Output of a DFT surrogate for possibly hypothetical materials

Task: estimate the ML-r2SCAN + spin-orbit coupling result for InSnAsS (P3m1).
Answer: spin splitting ΔCB 23.5 meV

Task: estimate the ML-DFT-r2SCAN result for intermetallic EuPdRu₂Au (C2).
Answer: longitudinal sound velocity 3.97 km/s